A fitted model's guesses for possibly hypothetical materials (not simulated directly)

According to ML-r2SCAN meta-GGA, Sr2Co2Sc2C in C2/m, #12 has an unscreened plasma frequency of 1.8 eV.

According to ML-r2SCAN with HSE06 band edges, Y2Au/ZnO(0001) (remark: this method failed a lab check) has an Ec − EF at the interface of -0.2 eV.

According to ML-r2SCAN meta-GGA, the (001) facet of MoNi2 in Cmcm, #63 has a γ_surf of 2.5 J m⁻².

According to ML-r2SCAN with HSE06 band edges, a nickel atom occupying a lithium lattice site (NiLi) in LiBe2BS4 in I-4, #82 (remark: further charges may be stable) has a (+1/0) donor level above the valence band of 1.5 eV.

At the ML model of a learned potential level, amorphous Si12Ge16Ga11S61 shows a mass density ρm of 2.6 g/cm3.

According to ML-r2SCAN+rVV10, BL CrO(OH) (remark: this method failed a lab check) has a separation energy per unit area of 0.84 J m⁻².

At the ML-r2SCAN+rVV10 level, amorphous Ni94Ge6 oxide (remark: a learned potential made the glass) shows a Young's modulus of 102 GPa.

According to ML-r2SCAN meta-GGA, the (10-2) surface of Rb2Ag in P21/m has a γ_surf of 0.1 J m⁻².

According to ML-r2SCAN meta-GGA, Hf4N3 in R-3m has a ρ(300 K) of 39 micro-ohm cm.

At the ML-r2SCAN meta-GGA level, Cr4Ir3Pd8Rh in P-42m, #111 shows an estimated energy gap of 0.0 eV.

At the ML-r2SCAN+rVV10 level, BL CaSbTe3 (remark: this method failed a lab check) shows a separation energy per unit area of 0.32 J m⁻².

At the ML-r2SCAN with hybrid band edges level, an Al0.7In0.3O1.5/monolayer WS2 gate stack (remark: a learned potential made the glass; this method failed a lab check) shows a conduction-band offset ΔEc (insulator relative to the semiconductor) of 0.3 eV.